Output of a DFT surrogate for known or invented materials.

[ML-r²SCAN] LiCu4Ni4B2 [No. 47]: largest atomic moment = 0.22 μB